Learned estimates of DFT results (not simulated directly):

[ML-r2SCAN+rVV10] a-As9Sb24Se17S50 (remark: a learned potential made the glass): Young modulus = 18.1 GPa
[ML-DFT (r2SCAN)] Li3Sr2NbN4 [Pnnm, No. 58]: static dielectric constant ε0 = 15.5